P63/m Ti3Se4(10-10) on I-42m Zr3GeO8(101) by ML-r2SCAN+rVV10 with HSE06 band edges (remark: this method failed a lab check) -> φBn 1.15 eV
WSe₂ monolayer channel with an a-TiO₁.₂₂N₀.₅₂ dielectric by ML-r2SCAN with hybrid band edges (remark: a learned potential made the glass; this method failed a lab check) -> conduction-edge offset (Ti₁O₁.₂₂N₀.₅₂ relative to WSe₂) -0.33 eV
HfNTa (P4/nmm, no. 129) by ML-r2SCAN+rVV10 -> formation energy -1.31 eV per atom
LaIr on amorphous HfSiO4 by ML-r2SCAN meta-GGA (remark: a learned potential made the glass) -> work of adhesion Wad for rigid separation 1.91 J m⁻²
glassy Si₀.₈₅Al₀.₁₅O₀.₉₀₃N₀.₆₈₁ by ML-r2SCAN+rVV10 (remark: a learned potential made the glass) -> Young's modulus (Y) 154 GPa
BaSe3 (Cmcm) by ML-r2SCAN+rVV10 -> electron effective mass 0.40 mₑ
Im-3m Nb(110) on R-3m BaTiF6(01-12) by ML-r2SCAN+rVV10 (remark: this method failed a lab check) -> ideal work of separation (W_sep) 0.90 J m⁻²
O₁₂Sc₂Se₃ (Cmcm, no. 63) by ML-HSE06 hybrid DFT -> predicted electronic band gap 5.95 eV
Na₂Te(111)/Ge(111) heterojunction, fit 2 by ML-r2SCAN+rVV10 with HSE06 band edges -> hole barrier from Na₂Te into Ge -1.69 eV
ε-GaSe(0001)/HfS₂(0001) heterojunction by ML-r2SCAN+rVV10 with HSE06 band edges -> hole barrier from GaSe into HfS₂ 1.33 eV
AuGa₄Mg (100) (Cmcm, no. 63) by ML-r2SCAN meta-GGA -> work function φ 4.28 eV
Cl₃INa₃Te (R3̄, no. 148) by ML-r2SCAN+rVV10 -> effective mass of holes 5.2 mₑ
amorphous B1O1.29N0.14 on Ge by ML-r2SCAN with hybrid band edges (remark: a learned potential made the glass; this method failed a lab check) -> conduction-edge offset (B₁O₁.₂₉N₀.₁₄ relative to Ge) 4.73 eV
amorphous Ti64Al17Ta14Si5 oxide by ML-r2SCAN meta-GGA (remark: a learned potential made the glass) -> low-frequency dielectric constant 21.4
C₂In₄N₃Ta₃Y₃ (P6₃/mmc, no. 194) by ML-r2SCAN, quasi-harmonic to first order -> r2SCAN-calculated average linear thermal expansivity at T = 300 K 8.5 10⁻⁶/K
Cr₃Ga/Ge(001) interface by ML-r2SCAN meta-GGA -> interface energy 1.57 J m⁻²